Estimates for ideal, clean interfaces

Cu$_{3}$Al(100) (Pmmn) with a Cu$_{3}$Ge(100) (Pmmn) overlayer
functional: surrogate r2SCAN+rVV10
work of separation: 3.1 J/m²

Fm-3m PbSe(111) on Fm-3m Cs2PtCl6(111)
functional: surrogate r2SCAN+rVV10
work of separation: 0.2 J/m²

NdPt$_{2}$(110) (Fd$\bar{3}$m) with a LuS(100) (Fm$\bar{3}$m) overlayer
functional: surrogate r2SCAN+rVV10
work of separation: 2.3 J/m²

InI(010) (Cmcm) with a NbGa$_{3}$(001) (I4/mmm) overlayer
functional: surrogate r2SCAN+rVV10
remark: this method failed a lab check: work of separation
work of separation: 0.8 J/m²